Estimates for ideal, clean interfaces

1. I4/mmm Sr2ZnN2(001) on P-4m2 AlInP2(100) [zincblende (110)]: ML-r²SCAN+rVV10 interfacial work of separation 1.11 J m-2
2. Lu(0001) grown on MgBr2(0001): ML-r²SCAN+rVV10 (remark: this method failed a lab check: work of separation) interfacial work of separation 0.38 J m-2
3. YH2(111) grown on Ni3Si(111): ML-r²SCAN+rVV10 interfacial work of separation 2.51 J m-2
4. P63/mmc Ru(10-10) on Aem2 Bi2TeO5(100): ML-r²SCAN+rVV10 (remark: this method failed a lab check: work of separation) interfacial work of separation 1.32 J m-2
5. F-43m AlSb(100) on Pm-3m CsBr(110): ML-r²SCAN+rVV10 interfacial work of separation 0.44 J m-2
6. Ni3Sn4(001) grown on Mo2N(001): ML-r²SCAN+rVV10 interfacial work of separation 2.52 J m-2
7. Im-3m Cr(110) on Fd-3m Ca2Ta2O7(110): ML-r²SCAN+rVV10 (remark: this method failed a lab check: work of separation) interfacial work of separation 1.02 J m-2
8. P63/mmc CaIn2P2(0001) on F-43m AlAs(111)A: ML-r²SCAN+rVV10 interfacial work of separation 1.22 J m-2
9. Im-3 IrAs3(110) on Pn-3m Cu2O(110): ML-r²SCAN+rVV10 interfacial work of separation 1.67 J m-2
10. HoMg(110) grown on PtCoO2(0001): ML-r²SCAN+rVV10 interfacial work of separation 5.78 J m-2
11. Cmcm Fe3Al2Si4(021) on P-3m1 ZrTe2(0001): ML-r²SCAN+rVV10 interfacial work of separation 0.84 J m-2
12. HgPo(100) grown on Hf3AlN(010): ML-r²SCAN+rVV10 interfacial work of separation 2.97 J m-2
13. β-W(100) grown on SiO2(001) [P41212]: ML-r²SCAN+rVV10 (remark: this method failed a lab check: work of separation) interfacial work of separation 3.15 J m-2
14. Zr2Si(101) grown on In2Ge2O7(111): ML-r²SCAN+rVV10 (remark: this method failed a lab check: work of separation) interfacial work of separation 3.31 J m-2
15. RhSi(110) grown on YSi(111): ML-r²SCAN+rVV10 interfacial work of separation 2.58 J m-2
16. Rh(110) grown on HfSi(001): ML-r²SCAN+rVV10 interfacial work of separation 4.79 J m-2